{"formula": "a-Ho0.8Ta0.2O1.7/4H-SiC insulator-semiconductor interface", "xc": "ML-r2SCAN with hybrid band edges", "remark": "a learned potential made the glass; this method failed a lab check; 4f levels left out", "electron barrier [eV]": 0.20}
{"formula": "tetragonal Fe3Nb14Pt6Sn13V", "sg": "#115", "case": "(114)-oriented surface", "xc": "ML-DFT (r2SCAN)", "surface energy [J/m²]": 1.82}
{"formula": "K4Mg3ZnAs4", "sg": "P-42m", "case": "(101) surface", "xc": "an ML model of the study of adsorption in HSE06+D4 (starting from r2SCAN's structures)", "adsorption energy of S by HSE06+D4 [eV]": -1.00}
{"formula": "monoclinic CdCu2SSnTe3", "sg": "#8", "case": "Sb_Sn defect", "xc": "ML-hybrid DFT (HSE06)", "remark": "further charges may be stable", "transition level above valence band (+1/0) [eV]": 0.44}
{"formula": "NbNiW", "sg": "Imma", "xc": "ML-DFT (r2SCAN)", "plasma frequency [eV]": 3.53}
{"formula": "cubic FeHfInMn9Zr4", "sg": "#216", "xc": "ML-DFT (r2SCAN)", "predicted band gap [eV]": 0.00}
{"formula": "tetragonal CuTa8", "sg": "#139", "case": "(103)-oriented surface", "xc": "ML-DFT (r2SCAN)", "surface energy [J/m²]": 2.66}
{"formula": "GaP/Al0.375Ga0.625P on InP(001)", "xc": "ML-HSE06 with spin–orbit coupling", "remark": "this method failed a lab check", "electron barrier from the first layer into the second [eV]": 0.03}
{"formula": "monoclinic AsInS2Se2", "sg": "#5", "xc": "ML-hybrid DFT (HSE06)", "electronic permittivity": 5.97}
{"formula": "trigonal CsH6NaPa", "sg": "#163", "xc": "ML-r2SCAN+U", "energy of formation [eV per atom]": -0.42}
{"formula": "monoclinic LaO6Rh3", "sg": "#15", "xc": "ML-DFT (r2SCAN)", "shear modulus [GPa]": 59}
{"formula": "monoclinic PdSeTe", "sg": "#6", "xc": "ML-optB86b-vdW", "predicted band gap [eV]": 0.00}